Surrogate-model predictions

| Formula | Symmetry | Case | Functional | Remark | Result |
|---|---|---|---|---|---|
| monoclinic HfO2 | - | Se_int with charge -2 | ML-predicted HSE06 | - | energy barrier for diffusion (excluding formation) 1.92 eV |
| 4H-SiC | P63mc | Cl_Si-Sc_Si pair | ML-estimated HSE06 | shallow levels aren't counted | location of ε(-1/-2) above the valence band edge 2.88 eV |
| Ge | - | Mn in an interstitial position complexed with substitutional vanadium | ML-HSE | - | binding energy (energy released on pairing) for vanadium_Ge⁻ + Mnᵢ⁺ → (vanadium_Ge-Mnᵢ)⁰ 1.14 eV |
| Sc2O3 | - | As_O-V_O pair in the +1 charge state, bixbyite | ML-predicted r2SCAN | - | diffusion barrier 2.61 eV |
| ZB GaAs | - | Si on As's site next to interstitial C | ML-HSE06 | - | complex binding energy for total charge +1 1.5 eV |
| rock-salt MgO | - | P on the Mg site beside C at a Mg site | ML-predicted HSE06 | - | complex binding energy, C_Mg(0) + P_Mg(-1) → C_Mg–P_Mg(-1) 3.9 eV |
| θ-Al2O3 | - | complex of substitutional Zn on the Al sublattice and a V_Al vacancy | ML-HSE06 | shallow levels aren't counted | 0/-1 level, VBM-referenced 1.3 eV |
| ZrO2 | P42/nmc | interstitial Ga diffusion, tetragonal, charge +3 | surrogate HSE06 | - | rate-limiting migration barrier 1.92 eV |